{"formula": "VCr5Ga2", "sg": "P-4m2", "case": "(114) surface", "xc": "ML-r²SCAN", "WF [eV]": 4.23}